trigonal BeAlClO6 [P312] | ML-DFT (r2SCAN) (remark: without LO-TO splitting) | top optical phonon: 987 cm-1
monoclinic ZrMnF6 [P2/c] | ML-PBE0 (remark: without LO-TO splitting) | top optical phonon: 616 cm-1
LiZn2BS4 [Pmc21] | ML-HSEsol (remark: without LO-TO splitting) | top optical phonon: 687 cm-1
cubic Dy4MgRh [F-43m] | ML-DFT (r2SCAN) (remark: without LO-TO splitting) | top optical phonon: 208 cm-1